Q: What does an ML model of the study of adsorption in HSE06+D4 (starting from r2SCAN's structures) give for the (1 0 1) face of Fe13Ni4VO18 (space group C2/c)?
A: The adsorption energy of H by HSE06+D4 is -0.56 eV.

Q: What does ML-r2SCAN on a learned potential's paths give for Zr migration by the vacancy mechanism in ScZr5Ru6 (space group Cmmm) (path: the easiest)?
A: The migration barrier is 2.09 eV.

Q: What does ML-HSE06 give for interstitial H in RbLiMoO4 (space group Cc) (remark: further charges may be stable)?
A: The transition level above valence band (0/-1) is 5.15 eV.

Q: What does ML-r2SCAN+rVV10 give for the (1 1 3) face of Al12Ga2As11P3 (space group P4/mmm)?
A: The surface energy is 0.97 J/m².

Q: What does ML-HSE06+SOC give for an Al0.1875In0.8125P/GaSb0.125As0.875 heterostructure on a (110) GaAs substrate (remark: this method failed a lab check)?
A: The electron barrier from the first layer into the second is -0.11 eV.

Q: What does ML-r2SCAN+rVV10 give for NH4(HF)7F (space group P21/c)?
A: The electron effective mass is 0.63 electron masses.

Q: What does ML-r2SCAN+U give for a neutral S vacancy in KNiBiS3 (space group P213) (S-rich)?
A: The formation energy is 1.76 eV.

Task: estimate the ML-r²SCAN result for MnAl5In12As (space group I-42m).
Answer: plasma frequency 3.82 eV

Task: estimate the ML-DD-RSH-CAM result for lithium incorporated on the zinc sublattice in Zn4Te3Se (space group P-43m) (remark: further charges may be stable).
Answer: transition level above valence band (0/-1) 0.06 eV

Q: What does ML-r²SCAN give for the (001) surface of Cu16Pt15RhGe7Si24B (space group P1)?
A: The adsorption energy of H2O by r2SCAN is -0.69 eV.

Q: What does ML-r²SCAN give for a crystalline Ir3ZrC4/a-HfO2 gate stack (remark: a learned potential made the glass; this method failed a lab check)?
A: The effective work function is 4.32 eV.

Task: estimate the ML-r²SCAN result for an amorphous SiO2/HfO2 stack with an oxide layer whose cations are 75% holmium and 25% titanium (remark: a learned potential made the glass; this method failed a lab check; the HfO2 is largely crystalline).
Answer: threshold shift -0.246 V

Task: estimate the ML-GW (G0W0 from r2SCAN) result for SnGe2Si (space group I-42d).
Answer: predicted band gap 0.97 eV

Q: What does ML-RPBE give for the (11-20) face of CaCuMgVSe4 (space group R3m)?
A: The adsorption energy of H by RPBE is 0.30 eV.

Task: estimate the ML-RPBE result for the (01-18) face of Rb2Sr8Te9 (space group R-3m).
Answer: adsorption energy of S by RPBE 0.03 eV

Task: estimate the ML-r²SCAN result for the (0 1 0) face of IrOs2O6 (space group Pnnm).
Answer: work function 5.77 eV

Q: What does an ML model of the study of adsorption in HSE06 (starting from r2SCAN's structures) give for the (010) surface of SrZnTe2 (space group Pmn21)?
A: The adsorption energy of CO by HSE06 is -0.28 eV.

Q: What does ML-r²SCAN give for a crystalline Hf3MoN4/a-Al2O3 gate stack, with 2 interfacial O atoms per nm² (remark: a learned potential made the glass)?
A: The unrelaxed work of separation is 3.93 J/m².

Q: What does ML-HSE06+SOC give for an AlAs0.125P0.3125Sb0.5625/In0.125Al0.875As0.8125Sb0.1875 heterostructure on a (001) InP substrate (remark: this method failed a lab check)?
A: The hole barrier from the first layer into the second is 0.16 eV.

Task: estimate the ML-r²SCAN result for paired Sn-on-Ag and Ag-on-Sn antisites in Y3AgSn3 (space group C2/m) (charge: 0).
Answer: energy to exchange two nearby atoms 0.91 eV

Task: estimate the ML-r²SCAN result for CuNiGe (space group P4/nmm).
Answer: shear modulus 38.0 GPa

Q: What does ML-r²SCAN give for a neutral vacant zinc site in SrZn2Pt3 (space group P6/mmm) (Zn-rich)?
A: The formation energy is 1.55 eV.

Task: estimate the ML-r²SCAN result for the (1 0 0) face of Ca5O2(AsO3)(AsO4) (space group P21).
Answer: surface energy 0.66 J/m²

Q: What does an ML model of the study of a defect (r2SCAN, against HSE06's band edges) give for a gold interstitial in MgZn3Se4 (space group P-43m) (remark: further charges may be stable)?
A: The defect's formation energy in mid-gap, under the growth that favours it is 1.70 eV.